Crystal	Symmetry	Theory	Result
AgIrLa<sub>2</sub>	P2<sub>1</sub>/m	ML-r²SCAN	Drude plasma energy ħΩ_p 3.63 eV
Ag<sub>3</sub>Mg<sub>2</sub>Ge<sub>4</sub>	Fmmm	ML-r²SCAN	Drude plasma energy ħΩ_p 5.68 eV
AlAgPd<sub>4</sub>	C2/m	ML-r²SCAN	Drude plasma energy ħΩ_p 5.91 eV
Cu7Au3Ga4	C2/m	ML-r²SCAN	Drude plasma energy ħΩ_p 6.50 eV
BaIrZn3	I4mm	ML-r²SCAN	Drude plasma energy ħΩ_p 4.10 eV
RuIrGa3	I4mm	ML-r²SCAN	Drude plasma energy ħΩ_p 3.99 eV
Al<sub>3</sub>MnFe<sub>2</sub>	R-3m	ML-r²SCAN, from the Fermi surface	average Drude plasma frequency 3.15 eV
Al<sub>4</sub>Ga<sub>4</sub>Y<sub>3</sub>	Immm	ML-r²SCAN	Drude plasma energy ħΩ_p 3.73 eV